* cubic CdAl₂O₄ [Fd3̄m]: ML-DFT (r2SCAN) estimated band gap 3.46 eV
* crystalline Ta3Hf on amorphous Al2O3 with 2 O/nm² between them: ML-DFT (r2SCAN) (remark: a learned potential made the glass) unrelaxed work of separation 2.83 J/m²
* rhombohedral Sb [R3̄m], dilute Co solute: ML-r2SCAN+rVV10 heat of solution from its element 1.56 eV
* Zn (101̄0)/ML InSe contact: ML-r2SCAN+rVV10 unrelaxed work of separation 0.33 J/m²
* (001)-oriented monoclinic Pt₂₄RhSb₅I₃₀ surface [C2/m]: ML-DFT (r2SCAN) surface energy 0.04 J/m2
* GeAs2Se5 [P21/c]: ML-r2SCAN+rVV10 estimated band gap 1.47 eV
* gallium-silicon-sulfur glass (6 at.% Ga, 8 at.% Si and 86 at.% S): ML-hybrid DFT (HSE06) (remark: a learned potential made the glass) estimated gap without tail states 2.91 eV
* Tl (0001)/MgF₂ (100) (rutile structure): ML-r2SCAN+rVV10 (remark: this method failed a lab check) work of separation 0.22 J/m²
* tetragonal W₂ReSi [P4₂/mmc]: ML-DFT (r2SCAN) mean linear thermal expansion at 300 K 5.4 ppm/K
* (121̄)-oriented triclinic Zn₂Hf₃Ta₂O₁₃ surface [P1̄]: ML-DFT (r2SCAN) ionization energy 7.16 eV
* (100)-oriented Heusler Fe₂TiSb surface: ML-DFT (r2SCAN) surface energy 1.71 J/m2
* cubic PdAuZnGa [F4̄3m], neutral vacant Pd site (Va_Pd), Pd-rich chemical potentials: ML-DFT (r2SCAN) defect formation energy 0.73 eV
* HfSnSi2O7 [C2]: ML-r2SCANh (remark: without LO-TO splitting) top optical phonon 1047 cm-1
* bilayer CaHBr: ML-r2SCAN+rVV10 (remark: this method failed a lab check) work of separation 0.278 J/m²
* orthorhombic AlS₄C₄N [Cmc2₁]: ML-hybrid DFT (HSE06) energy of formation 0.00 eV/atom
* N-doped Cu at 550 K: ML-DFT (r2SCAN) free energy of segregation to grain boundaries -0.62 eV